Estimates, from a fitted model

ML-estimated E_g [eV]
KAsS2 | 2.23
CsZn0.25Cd0.75Sb | 0.65
ZnS$_3$ | 2.49
SiAg4Te4 | 1.30
YCu$_{0.8}$Ag$_{0.2}$Te$_2$ | 0.97
Ba$_2$Sb$_4$TeSe$_{0.4}$S$_{9.6}$ | 1.78
Ge$_{0.01}$Ga$_{0.99}$N$_{0.99}$Ti$_{0.01}$ | 3.15
Al$_{0.78}$In$_{0.22}$As$_{0.75}$Sb$_{0.25}$ [F$\bar{4}$3m] | 1.69
Rb$_2$NaVCl$_6$ [Fm$\bar{3}$m] | 2.60
Bi$_2$Sn$_2$Se$_3$O$_2$ | 0.68
NaInCd$_2$S$_4$ | 2.68
Y$_4$Fe(AlS$_5$)$_2$ | 1.61
Al4CdAs4Se | 2.22
Tl$_2$SeI$_6$ | 1.22
BaCu$_2$GeSe$_{3.92}$Te$_{0.08}$ | 1.84
BiOBr$_{0.8}$Cl$_{0.2}$ | 2.77
Li$_2$BiO$_3$ [Pnn2] | 1.94
Pb0.95Mg0.05Se2 | 0.66
Hg$_3$I$_2$(OCl$_4$)$_2$ | 2.79
Ba$_3$In$_2$As$_4$O$_{16}$ [P2$_1$/c] | 3.47
VAgN$_2$ | 1.21
Li$_{0.94}$Na$_{0.06}$EuH$_3$ | 1.51
Hf2.25Ti0.75N4 | 1.37
Br$_3$CaK | 6.34
Ca4V2(S2O7)3 | 2.87
Cs$_2$NaDyI$_6$ | 3.79
K6Ta2.17Nb1.83S22 | 1.94
Ti$_6$SiAg$_2$O$_{15}$ | 2.80
Ho(GaS$_2$)$_3$ | 2.76
AlTlGeS$_4$ | 2.83
AlSeS$_2$N$_2$F$_5$ | 3.83
AgAuSe4 | 0.67